Learned estimates of DFT results for materials that may not exist (not calculations)

[ML-r2SCAN] GdCeO₃ [P6₃cm]: estimated band-gap energy = 0.43 eV
[ML-r2SCAN] Nb₅In₄Si₃Ir₂Pd₁₅ [P-1]: estimated band-gap energy = 0.00 eV